# ML estimates for materials that may not exist (not first-principles results)

We ran ML-r2SCAN on CaRh (P63/mmc) and found that its atomic volume is 23.2 Å³ per atom.
We ran ML-HSE06 on SrZrV2O8 (P-3m1, No. 164) and found that its reflectivity below the band gap is 0.091.
We ran ML-r2SCAN on CrMn2Cu (Fm-3m, No. 225) and found that its spin polarization of the current is 47 %.
We ran ML-r²SCAN+rVV10 on MgTl2Te4 (I-4, No. 82) (at 300 K) and found that its frequency at which the normalised accumulated lattice thermal conductivity reaches 90% is 44.4 cm-1.
We ran ML-r2SCAN on Mg2Co12As7 (P-6) and found that its magnetization is 0.274 T.
When CrAl5 (P321, No. 150) is calculated with ML-r2SCAN, the stiffness matrix element C33 is 198 GPa.
We ran ML-r2SCAN on ScAu4Zn5 (P4/mmm, No. 123) and found that its stiffness matrix element C66 is 50.7 GPa.
We ran ML-r2SCAN on Sc3AgGe12 (P4/mmm) and found that its stiffness matrix element C12 is 66 GPa.
We ran ML-r²SCANh, of the electrons alone, at long wavelengths on CaAl2O4 (Fd-3m) and found that its Δn is 0.000.
We ran ML-r2SCAN on Tb10Ge3Ir3O2 (P6_3/mcm, No. 193) and found that its vF,rms is 2.14 ×10⁵ m/s.
We ran ML-r²SCAN+rVV10 on Hf3PdSe8 (R-3m, No. 166) and found that its Re(ε) at 633 nm is 6.8.
When NaY(BF4)4 (C222_1, No. 20) is calculated with ML-r²SCAN shifted to the HSE06 gap, the optical anisotropy Δn in the long-wavelength limit is 0.0042.
When Fe6Ir2P (P-62m, No. 189) is calculated with ML-r2SCAN, the spin polarization ratio at the Fermi level is -58 %.
When Cu2Bi3Te (C2/m, No. 12) is calculated with ML-r2SCAN, the CIELAB lightness is 81.4.
We ran ML-r2SCAN on Ba3Cd8Cu26Sb3As8 (P4/mmm, No. 123) and found that its atomization energy per atom is 3.24 eV atom⁻¹.
When the Rh (111)/Bi2Se3O10 (110) interface is calculated with ML-r²SCAN+rVV10, the minimum interfacial distance is 2.05 Å.